A fitted model's guesses for known or invented materials (not first-principles results).

Calculations on a dinickel boride (101)/disilicon dinitride oxide (100) stack with ML-r²SCAN+rVV10 (remark: this method failed a lab check) yield a work of separation of 2.7 J/m².